Surrogate-model predictions

formula & theory & remark & work of separation [J/m²] \\
\hline
Im-3m Li(110) on Amm2 KNbO3(010) & ML-r2SCAN+rVV10 & this method failed a lab check: work of separation & 1.6 \\
Pnma FeB(001) on R3m NiS(11-20) & ML-r2SCAN+rVV10 & - & 2.3 \\
Co(0001) on TiSi2(001) (C49 structure) & ML-r2SCAN+rVV10 & this method has passed no lab check, and failed one on pairs that react & 4 \\
indium monosulfide (010)/silver gallium telluride (110) stack & ML-r2SCAN+rVV10 & - & 0.6 \\
iron(110)/gold(100) stack & ML-r2SCAN+rVV10 & - & 3.6 \\
Im-3m Nb(110) on C2/c Cu6Sn5(100) & ML-r2SCAN+rVV10 & - & 3 \\
Y4C5(010)/Co2AlSi2(11-20) stack & ML-r2SCAN+rVV10 & - & 2.7 \\
Ba3SnO(100)/gallium phosphide (100) stack & ML-r2SCAN+rVV10 & this method failed a lab check: work of separation & 1.9 \\